Learned estimates of DFT results for materials that may not exist.

Calculations on a-Al0.76B0.12Zr0.12O0.88N0.453 with ML-r²SCAN (remark: a learned potential made the glass) yield an εs of 11. With ML-r²SCAN, we obtain for the (010) facet of Ag(OH)F (No. 19) a surface energy of 0.4 J/m^2. Calculations on RbGa3Cl8 (No. 12) (temperature: 300) with ML-r2SCAN+rVV10 yield a direction-averaged phonon thermal conductivity of the isotopically pure crystal at 300 K from the Boltzmann transport equation with r2SCAN of 0.4 W m⁻¹ K⁻¹. Calculations on a two-layer Bi4Te3Se3 slab with ML-r2SCAN+rVV10 (remark: this method failed a lab check) yield a separation work of 0.29 J/m^2. With ML-r2SCAN and HSE06, we obtain for NaYb(AlH4)4 (No. 15) an electronic part of the relative permittivity (εel) of 3.0. Calculations on an OsB2/GaP(100) Schottky junction with ML-r²SCAN yield an areal energy density of the interface of 1.6 J/m^2. With ML-r2SCAN+rVV10, we obtain for Ba3(UO2)2(As2O7)(AsO4)2 (C2/c) a shear modulus μ of 24 GPa. Calculations on an As(0001) contact to monolayer h-BN with ML-r2SCAN+rVV10 with HSE06 band edges (remark: this method failed a lab check) yield a ΦBn of 3.3 eV.